Estimates for ideal, clean interfaces

| formula | functional | work of interfacial separation [J/m²] |
|---|---|---|
| GaSb(110) (F-43m) on LiAlSi(110) (F-43m) | ML-estimated r²SCAN+rVV10 | 1.68 |
| Gd2BiO2(001) (I4/mmm) on Li(110) (Im-3m) | ML-estimated r²SCAN+rVV10 | 1.76 |